Estimates, from a fitted model

Columns: ML-estimated highest zone-centre phonon frequency [cm-1]; ML-estimated mean atomic volume [Å³]; ML-estimated point of fusion [K]; ML-estimated Debye characteristic temperature [K]
Cu0.67Fe0.33TeSb3 = 205 27 794 201
Cs3ScO8 = 916 19.1 1036 212
Ga0.97Fe0.03CuO2 = 733 11.2 1663 469
RbSb(GeO3)3 (space group #188) = 963 15.2 1531 388
GeHO2 = 2273 11.4 652 345
Ho2Ir2S7 = 385 18.5 1759 293
LiInSi = 297 20 974 389
SrGaGeH = 1143 19.6 979 334
NaRb5Si2CuO8 = 1025 17.5 1176 289
K2PtO3 = 595 15.5 1187 294
KLuNb6Cl18 = 406 24 955 216
K2Na3Cu3S4O19 = 1219 13.2 887 369
Sr2CoSi2Se7 = 472 26 1273 225
LaSnO3 = 625 15.2 1769 352
MgC2N2 = 2293 18.0 584 279
GdNi0.7Co0.3O3 (space group #62) = 616 11.2 1760 419